Learned estimates of DFT results for real and hypothetical materials

## monoclinic YO2 (space group C2/c, #15)
ML-HSEsol results
density ρ: 5.28 g cm⁻³

## cubic YCr4In2CuTe8S3 (space group F-43m, #216)
ML-r2SCAN+U and HSE06 results
ν of the strongest IR band: 267 1/cm

## monoclinic Zn8La2Au (space group C2/m, #12)
ML-r2SCAN results
formation enthalpy with spin-orbit coupling: -0.36 eV per atom

## tetragonal LaPdAuSr2 (space group P4/nmm, #129)
ML-r2SCAN results
largest principal plasma frequency: 3.15 eV